{"formula": "Mg4AgGa2", "sg": "#65", "xc": "ML-r2SCAN", "heat of formation [eV atom⁻¹]": -0.11}
{"formula": "Ti3Zn2Al2", "sg": "#71", "xc": "ML-r2SCAN", "heat of formation [eV atom⁻¹]": -0.33}